Predictions of a model fitted to DFT for real and hypothetical materials (not simulated directly).

Compound  Symmetry  Functional  Lowest plasmon [eV]
PtRh2  I4/mmm  ML-DFT (r2SCAN)  11
MnW  Cmmm  ML-DFT (r2SCAN)  18
Ga5NiZn4  P4/mmm  ML-DFT (r2SCAN)  14
Co3Ga4Li  Pmmm  ML-DFT (r2SCAN)  17